These calculated values have been blurred a little, so none is exact

approximate HSE06 predicts that the nearest-neighbour configuration of the O vacancy and N at a site normally held by O in bixbyite In2O3 has a fixed-charge binding energy (q = +1) of 1.46 eV.

approximate HSE06 gives arsenic replacing a carbon atom paired with a H_i interstitial in diamond (remark: As_C–H_i(+2) is lower with its parts further apart) a binding energy (positive if they attract) (As_C(+1) + H_i(+1) → As_C–H_i(+2)) of -1.05 eV.

approximate HSE06 predicts that the 1NN complex of Y at a site normally held by Hf with Sr on the Hf sublattice in HfZrO4 (space group Pc) (an ordered alloy) has a complex binding energy for total charge -3 of -0.6 eV.

approximate HSE06 predicts that Ca on Hf's site next to Si on Hf's site in monoclinic HfO2 (remark: the host may rearrange around Ca_Hf–Si_Hf(0); the host may rearrange around Ca_Hf(0)) has a binding energy (positive if they attract) (Ca_Hf(0) + Si_Hf(0) → Ca_Hf–Si_Hf(0)) of 1.59 eV.

approximate HSE06 predicts that Mg substituting for Zr next to Si substituting for Zr in monoclinic ZrO2 has a binding energy at E_F = mid-gap of 0.22 eV.

approximate HSE06 gives a missing Al atom paired with a missing O atom in α-Al2O3 (remark: v_Al can rearrange into a lower defect) a binding energy with pair and constituents neutral of 7.27 eV.

approximate HSE06 predicts that Nb on W's site next to a vacancy of S in bulk 2H-WS2 has a Fermi-level-dependent binding energy at mid-gap of -0.14 eV.

approximate HSE06 gives La occupying one Ca site in the first coordination shell of the Na_Ca substitutional defect in CaF2 (space group Fm-3m) a complex binding energy with E_F at the host's own trapped hole's level of -0.15 eV.